Surrogate-model predictions for known or invented materials (not calculations):

As3 Ge1 Na1 S9 Zn1 (space group #3), Cr replacing Zn, in the growth that favours it most
functional: ML-r2SCAN with HSE06 band edges
remark: further charges may be stable
formation energy ΔEf with the Fermi level at the center of the bandgap: 0.81 eV

Ba1 Ga1 In1 O4 (space group #19), (011) face
functional: ML-DFT-r2SCAN
VBM depth below vacuum: 5.14 eV

D8m V5Si3(100) on a cubic RuSi(100) substrate
functional: ML-r2SCAN+rVV10 with HSE06 band edges
remark: this method failed a lab check
Schottky barrier to the conduction band: 0.46 eV

Hg4 Mg3 Te8 Zn1 (space group #1), Ag replacing Hg
functional: an ML model of the study of a defect (r2SCAN+rVV10, against HSE06's band edges, with one trapped carrier's self-interaction removed)
remark: further charges may be stable
defect formation energy at mid-gap under the most favorable growth conditions: 0.27 eV

Ga1 Pt1 Te1 (space group #156), (0001) face
functional: ML-BEEF-vdW, on RPBE's structures
adsorption energy ΔE_H calculated with the BEEF-vdW functional: 0.50 eV

a-Hf0.65La0.35O1.238N0.391
functional: ML-r2SCAN+rVV10
remark: a learned potential made the glass
Young's modulus of elasticity: 117 GPa

Cd3 Ce3 Mg12 N5 P9 (space group #166)
functional: ML-DFT-r2SCAN
effective mass of a hole (m*h): 0.97 m0

B1 Er2 Rh1 Si2 (space group #70), neutral Er vacancy, Er-rich
functional: ML-r2SCAN+rVV10
formation enthalpy: 4.76 eV

C11H11IAl4O (space group #2)
functional: ML-r2SCAN+rVV10
electron effective mass m*: 4.0 m0

LiCaCrH6 (space group F-43m)
functional: ML-DFT-r2SCAN
ΔEf: -0.43 eV atom⁻¹

crystalline Lu on an amorphous HfO2 substrate, interfacial oxygen 7 nm⁻²
functional: ML-DFT-r2SCAN
remark: a learned potential made the glass; this method failed a lab check
Φm,eff: 3.35 eV

Ag1 In3 La3 Mg2 (space group #189)
functional: ML-DFT-r2SCAN
shear elastic modulus: 29.5 GPa